Neural-network predictions

With ML-r2SCAN meta-GGA, we obtain for HfSnO4 (space group Pc, #7) a bulk modulus of 194 GPa.